Machine-learning estimates, not calculations

monoclinic HfO2 in P21/c, N at an O site next to a Sn atom occupying a Hf site by estimated HSE06 (remark: shallow levels aren't counted) → E(+4/+3) − E_VBM 1.08 eV